A fitted model's guesses for real and hypothetical materials (not first-principles results)

bcc tantalum, isolated Al impurity by ML-r2SCAN meta-GGA -> solution energy E<sub>sol</sub> (elemental solute reference) -0.41 eV
Os(0001) on BaWO4(001) (scheelite structure) by ML-r²SCAN+rVV10 with HSE06 band edges -> n-type Schottky barrier 2.21 eV
BaLa<sub>2</sub>SbTe<sub>2</sub>(10-10) surface in P-3m1, no. 164 by ML-r²SCAN+rVV10 -> E<sub>surf</sub> 0.85 J m-2
Ce2Y2UO10 in R-3m by ML-r2SCAN meta-GGA -> CBM effective mass 8.3 m_0